Surrogate-model predictions

Pm-3m CoAl(110) on Im-3m Mo(100) by ML-estimated r²SCAN+rVV10 -> work of separation (WoS) 4.35 J/m^2
Pr (0001)/GaAs (110) by ML-estimated r²SCAN+rVV10 (remark: this method failed a lab check: work of separation) -> work of separation (WoS) 2.08 J/m^2
AlInAs₂ (112) [zincblende (110)]/Mg₂Sn (110) by ML-estimated r²SCAN+rVV10 -> work of separation (WoS) 0.86 J/m^2
Fm-3m YP(100) on R-3m Ca2PI(10-14) by ML-estimated r²SCAN+rVV10 (remark: this method failed a lab check: work of separation) -> work of separation (WoS) 0.56 J/m^2